Predictions of a model fitted to DFT for known or invented materials (not calculations):

Ga(Zn) in Zn2TeS (space group I-42d) was studied in ML-r2SCAN+rVV10 with HSE06 band edges (remark: further charges may be stable), where its transition level above valence band (+1/0) equals 2.25 eV.

Within ML-DD-RSH-CAM, Br(S) in discandium trisulfide (space group P-1) (remark: further charges may be stable) is found to have a transition level above valence band (+1/0) of 2.49 eV.

Within ML-r2SCAN+rVV10 with HSE06 band edges, In(Ir) in InIrS3 (space group R-3) (remark: further charges may be stable) is found to have a transition level above valence band (+1/0) of 0.14 eV.

Within ML-DD-RSH-CAM, C on O's site in RaBe2Si2O7 (space group Pmn21) (remark: further charges may be stable) is found to have a transition level above valence band (+1/0) of 4.28 eV.

Al(Zn) in BaZn2Si2O7 (space group Cmcm) was studied in ML-DFT-HSE06 (remark: further charges may be stable), where its transition level above valence band (+1/0) equals 5.13 eV.

Within ML-DFT-HSE06, interstitial H in Ag2In2Te3S (space group C2) (remark: further charges may be stable) is found to have a transition level above valence band (+1/0) of 1.05 eV.

Dy(Al) in dialuminum triselenide (space group Pbcn) was studied in ML-r2SCAN with HSE06 band edges (remark: further charges may be stable; 4f levels left out), where its transition level above valence band (+1/0) equals 0.27 eV.

Within ML-DD-RSH-CAM, H(i) in ScAl3C3 (space group P63/mmc) (remark: further charges may be stable) is found to have a transition level above valence band (+1/0) of 0.70 eV.